# ML estimates for materials that may not exist

1. FeSb₃Se₄S in C2/c: ML-r²SCAN r2SCAN-BTE orientationally averaged lattice thermal conductivity at room temperature in the isotopically pure limit 1.0 W/mK